{"formula": "hexagonal BaTa4O8", "sg": "P-6m2", "xc": "ML-DFT (r2SCAN)", "T_lum (film thickness 10 nm) [%]": 82}
{"formula": "tetragonal Y2Sc2Si2O", "sg": "I4/mmm", "xc": "ML-DFT (r2SCAN)", "T_lum (film thickness 10 nm) [%]": 31}
{"formula": "orthorhombic HfNbNi9S7", "sg": "Cmcm", "xc": "ML-DFT (r2SCAN)", "T_lum (film thickness 10 nm) [%]": 30}
{"formula": "rhombohedral Ba3CrSnTePd9", "sg": "R3m", "xc": "ML-DFT (r2SCAN)", "T_lum (film thickness 10 nm) [%]": 28}
{"formula": "orthorhombic Sc2PtCrAs4", "sg": "Amm2", "xc": "ML-DFT (r2SCAN)", "T_lum (film thickness 10 nm) [%]": 25}
{"formula": "hexagonal Zr4InSiB2", "sg": "P-6m2", "xc": "ML-DFT (r2SCAN)", "T_lum (film thickness 10 nm) [%]": 30}
{"formula": "tetragonal YHf2GeC", "sg": "P4/mmm", "xc": "ML-DFT (r2SCAN)", "T_lum (film thickness 10 nm) [%]": 31}
{"formula": "tetragonal Nb5IrSn4", "sg": "P4/mmm", "xc": "ML-DFT (r2SCAN)", "T_lum (film thickness 10 nm) [%]": 22}